Estimates from a network trained on simulations for known or invented materials (not calculations).

Within ML-r2SCAN+rVV10, Cu2CrO4 (space group Fd-3m) is found to have a shear modulus μ of 51 GPa. Within ML-r2SCAN meta-GGA, Ta2O5-SiO2-La2O3 glass (28 mol% Ta2O5 and 23.5 mol% La2O3, balance SiO2) (remark: a learned potential made the glass) is found to have an energy of formation (E_form) of -3.22 eV atom⁻¹. tetragonal ZnGa2Se4 (001) covered by tetragonal Ba2CaWO6 (110) was studied in ML-r2SCAN+rVV10 with HSE06 band edges, where its valence band step from the substrate to the film equals -2.01 eV. Y3AgGa3 (space group C2/m) was studied in ML-r2SCAN meta-GGA, where its incompressibility equals 76 GPa.